{"formula": "InGeS", "sg": "R-3m", "case": "Ge vacancy", "xc": "ML-DD-RSH-CAM", "remark": "further charges may be stable", "transition level above valence band (0/-1) [eV]": 0.5}